Machine-learning estimates, not calculations

estimated HSE06 run on wurtzite GaN in P63mc, W_Ga-Li_i pair finished: binding energy (positive if they attract) (W_Ga(0) + Li_i(+1) → W_Ga–Li_i(+1)) = 0.27 eV